Neither calculated nor measured, every value below is a machine-learned model's estimate of what the named method would find. Some random noise has been added.

[ML-predicted r2SCAN+rVV10] The relaxed work of separation for the Sn(100)/CoSi(110) interface with Mg at 0.88 monolayer coverage (remark: this method has passed no lab check, and failed one on pairs that react) is 1.5 J/m2.
Evaluating the relaxed film-substrate work of separation for a film of V(110) on Y₂O₃(110) with an amount of O equivalent to 0.42 ML at the interface (remark: this method failed a lab check: a work of adhesion's change between two substrates) with ML-predicted r2SCAN+rVV10 gives about 1.5 J/m2.
System: the Cu(001)/TaSi₂(0001) stack with P at a dose of 1.0e15 cm^-2 between the layers (remark: this method has passed no lab check, and failed one on pairs that react); functional: ML-predicted r2SCAN+rVV10; relaxed separation work: 2.28 J/m2.
The short answer is that the ML-predicted r2SCAN interfacial work of separation (both surfaces relaxed, impurity retained by the one that binds it more strongly) for an overlayer of Tl(0001) on MgF₂(101) with S at an areal density of 2.0 nm^-2 at the buried interface (remark: not checked against measurements) is 0.31 J/m2.
Entry for the Fe(110)/baddeleyite-structured ZrO₂(001) stack with 1.3e15 F atoms per square centimetre between the layers (remark: not checked against measurements): ML-predicted r2SCAN work of separation = 0.9 J/m2.
For the interface between Cu(111) and Sr-terminated SrMoO₃(001) containing 1.3e15 C atoms per square centimetre (remark: this method has passed no lab check, and failed one on pairs that react), we find the ML-predicted r2SCAN+rVV10 work of separation (relaxed separated slabs minus the joined interface, per unit area, with the impurity on its preferred side) to be 1.4 J/m2.
